Surrogate-model predictions

ML-predicted HSE06 gives a C atom at an interstitial site next to a Mn_i interstitial in diamond cubic Si (space group Fd-3m) (remark: shallow levels aren't counted) a 0/-1 level, VBM-referenced of 1.04 eV.
surrogate HSE06 gives substitutional Ta on the Hf sublattice paired with interstitial C in monoclinic HfO2 (space group P21/c) (remark: shallow levels aren't counted) a +3/+1 charge-state transition energy above the VBM of 2.72 eV.
ML-estimated HSE06 gives P on O's site next to interstitial Cu in α-Al2O3 (remark: shallow levels aren't counted) a ε(+3/+2) above the valence band maximum of 1.7 eV.
ML-predicted HSE06 predicts that the nearest-neighbour configuration of a single Fe interstitial and substitutional B on the C site in 3C-SiC (remark: shallow levels aren't counted) has a transition level above valence band (+2/+1) of 0.63 eV.
surrogate HSE06 predicts that S on the O sublattice and an interstitial Be atom on neighbouring sites in β-Ga2O3 (space group C2/m) (remark: shallow levels aren't counted) has a ε(+2/0) − E_V of 4.01 eV.
estimated HSE06 predicts that Zn on Al's site next to Zn on Al's site in wurtzite AlN (space group P63mc) (remark: shallow levels aren't counted) has a +1/0 ionization level above the VBM of 0.15 eV.